AsBiCa₂O₆ [Cmc2₁, orthorhombic], C dopant on an As site by ML-r2SCAN with HSE06 band edges (remark: further charges may be stable) → transition level ε(0/-) measured from the VBM 1.22 eV
In₂S₃ (indium sulfide) [C2/m, monoclinic], Li dopant on a S site by ML-DD-RSH-CAM (remark: further charges may be stable) → transition level ε(0/-) measured from the VBM 2.16 eV